Surrogate-model predictions

formula & symmetry & system & theory & remark & result \\
\hline
alpha-quartz SiO$_{2}$ & P3$_{2}$21 & $\mathrm{F_{O}}$-$\mathrm{S_{O}}$ & surrogate HSE06 hybrid DFT & shallow levels aren't counted & ε(-/+) − E$_{v}$ 5.11 eV \\
h-BN & P6$_{3}$/mmc & $\mathrm{C_{B}}$-$\mathrm{P_{N}}$ & estimated HSE06 hybrid DFT & - & E$_{b}$ (positive = bound) for ($\mathrm{C_{B}}$-$\mathrm{P_{N}}$) (q = +1) from $\mathrm{C_{B}}$ (q = +1) + $\mathrm{P_{N}}$ (q = 0) 1.05 eV \\